amorphous silicon titanium oxynitride (Ti/(Si+Ti) = 0.14, N/(N+O) = 0.32) by an ML model of a learned potential => density 2.67 g/cm³
amorphous Sb73Al16Y11 oxide by an ML model of a learned potential => density 4.39 g/cm³
amorphous Ta47Al44Si9 oxide by an ML model of a learned potential => density 5.14 g/cm³
amorphous silicon yttrium oxynitride (Y/(Si+Y) = 0.17, N/(N+O) = 0.2) by an ML model of a learned potential => density 2.92 g/cm³